Machine-learning estimates, not calculations

P63/mcm Sc5Si3 (10-10) on top of Fm-3m Ag (110); estimated r2SCAN+rVV10; work of separation (WoS) 2.51 J m⁻²
P42/mnm IrO2 (100) on top of Pnma Pt2Ge3 (100); estimated r2SCAN+rVV10; work of separation (WoS) 2.71 J m⁻²
P-3m1 CaZn2P2 (10-11) on top of Fm-3m Mg2Si (111); estimated r2SCAN+rVV10; work of separation (WoS) 0.93 J m⁻²
P63/mmc Ti (0001) on top of Fm-3m Rh2P (111); estimated r2SCAN+rVV10; work of separation (WoS) 4.49 J m⁻²
Fm-3m Co2FeSi (111) on top of P-31m PbSb2O6 (11-20); estimated r2SCAN+rVV10 (remark: this method failed a lab check: work of separation); work of separation (WoS) 2.77 J m⁻²
Fm-3m CdO (100) on top of R-3m MgAl2Se4 (0001); estimated r2SCAN+rVV10; work of separation (WoS) 0.39 J m⁻²
La2SiO5 (−101) (X1 oxyorthosilicate type)/Sr (001) interface; estimated r2SCAN+rVV10 (remark: this method failed a lab check: a work of adhesion's change between two substrates); interfacial cleavage energy 0.67 J m⁻²
Cmcm TaB (010) on top of Pnma Sr3SiO (010); estimated r2SCAN+rVV10 (remark: this method failed a lab check: work of separation); work of separation (WoS) 1.95 J m⁻²
P63/mmc AuSn(10-10) on Fm-3m Al(100); estimated r2SCAN+rVV10; work of separation (WoS) 1.35 J m⁻²
P-3m1 CaMg2N2 (10-11) on top of Pmc21 AlGaN2 (010) [wurtzite (10-10)]; estimated r2SCAN+rVV10; work of separation (WoS) 1.17 J m⁻²
P63/mmc Hf (10-10) on top of Pnma SnSe (100); estimated r2SCAN+rVV10 (remark: this method failed a lab check: work of separation); work of separation (WoS) 2.29 J m⁻²
I41/amd YSi2 (001) on top of Pm-3m YAg (110); estimated r2SCAN+rVV10; work of separation (WoS) 2.34 J m⁻²
ZrO2 (100) (polar orthorhombic hafnia structure)/La (111) interface; estimated r2SCAN+rVV10 (remark: this method failed a lab check: a work of adhesion's change between two substrates); interfacial cleavage energy 1.8 J m⁻²
C2/m Ni3Sn4 (001) on top of Pm-3m BaNbO3 (100); estimated r2SCAN+rVV10; work of separation (WoS) 1.63 J m⁻²
Pnma IrSi(101) on P4/mbm Ta3B2(110); estimated r2SCAN+rVV10; work of separation (WoS) 5.43 J m⁻²
Cmcm HfSi2 (021) on top of Pnma YScO3 (100); estimated r2SCAN+rVV10 (remark: this method failed a lab check: work of separation); work of separation (WoS) 1.31 J m⁻²
Al3Sc(111) on Ta-ended TaN(10−11) (tungsten carbide structure); estimated r2SCAN+rVV10 (remark: this method has passed no lab check, and failed one on pairs that react); interfacial cleavage energy 3.31 J m⁻²
P3221 CaIr2P2 (0001) on top of P-3m1 ZrSe2 (0001); estimated r2SCAN+rVV10; work of separation (WoS) 0.95 J m⁻²
P42/mnm Bi2MgO6(110) on C2/m MgV2O6(001); estimated r2SCAN+rVV10; work of separation (WoS) 0.96 J m⁻²
Pm-3m MgAg(100) on P63/mmc Pt2Si3(0001); estimated r2SCAN+rVV10; work of separation (WoS) 2.53 J m⁻²
Fm-3m ScSe (100) on top of Pm-3m TiIr3 (111); estimated r2SCAN+rVV10; work of separation (WoS) 2.56 J m⁻²
I41md NbP (101) on top of Pm-3m TmTl (110); estimated r2SCAN+rVV10; work of separation (WoS) 2.75 J m⁻²
Pm-3m ScAl3 (110) on top of P-6m2 NbN (10-10); estimated r2SCAN+rVV10; work of separation (WoS) 2.77 J m⁻²
F-43m Li2AgSb (110) on top of P-4m2 HgCdTe2 (112) [zincblende (110)]; estimated r2SCAN+rVV10; work of separation (WoS) 1.05 J m⁻²
Im-3m Cr (110) on top of Fd-3m YNi2 (110); estimated r2SCAN+rVV10; work of separation (WoS) 3.76 J m⁻²
Cmcm CaPtO3(110) on Fd-3m MgSc2S4(110); estimated r2SCAN+rVV10; work of separation (WoS) 2.31 J m⁻²
Fm-3m Cs2SnCl6 (111) on top of R-3m RbHoSe2 (0001); estimated r2SCAN+rVV10; work of separation (WoS) 0.3 J m⁻²
Pm-3m BaMoO3 (100) on top of P63mc AlN (10-10); estimated r2SCAN+rVV10 (remark: this method failed a lab check: work of separation); work of separation (WoS) 1.85 J m⁻²
Fd-3m LaPt2(100) on Pm-3m TbMg(110); estimated r2SCAN+rVV10; work of separation (WoS) 2.57 J m⁻²
Pm-3m SrTiO3 (110) on top of R-3m NaYS2 (10-14); estimated r2SCAN+rVV10; work of separation (WoS) 0.9 J m⁻²
P6/mmm LaGa2 (10-12) on top of I4/mcm KInTe2 (110); estimated r2SCAN+rVV10 (remark: this method failed a lab check: work of separation); work of separation (WoS) 1.23 J m⁻²
Sr(111) on TaSi2(0001) (C40 structure); estimated r2SCAN+rVV10 (remark: this method has passed no lab check, and failed one on pairs that react); interfacial cleavage energy 1.93 J m⁻²